Ca3Mn2O16Si4Sr3 (space group P-1) / ML-r²SCAN+U / C33 187 GPa
ZrCr6InRh16 (space group I4/mmm) / ML-r²SCAN / reflectivity at the dip wavelength 62 %
Sn2H3I (space group P-3m1) / ML-r²SCAN / in-plane (ab) hole effective mass 0.25 mₑ
GaIn2S3Se3 (space group P21) / ML-r²SCAN+rVV10 and r²SCAN / band strength A of the most intense IR absorption 375 km/mol
As2Ba4Bi4Pd4PtSr3 (space group R-3) / ML-r²SCAN+rVV10 / atomization energy per atom 4.0 eV per atom
CrNbO4 (space group I41md) / ML-r²SCAN+U / vibrational Helmholtz energy A_vib at 1000 K -178 meV atom⁻¹
Ca4F16MgZn3 (space group Cm) / ML-r²SCAN / electronic part of the polarisability (α_el) 20 Å³ per formula unit
Ca3MgNb15Mo3Ru12 (space group P4/mmm) / ML-r²SCAN / density of states at the Fermi level 0.46 per eV per atom